ML-r²SCAN gives amorphous WSnOx (W:Sn = 60:40) (remark: a learned potential made the glass) a static dielectric constant of 11.

ML-r²SCAN predicts that amorphous Ga35Ge65 (remark: a learned potential made the glass) has a static dielectric constant of 21.

ML-r²SCAN predicts that amorphous Si81K19 oxide (remark: a learned potential made the glass) has a static dielectric constant of 5.0.

ML-r²SCAN gives amorphous Ta63Cu37 oxide (remark: a learned potential made the glass) a static dielectric constant of 18.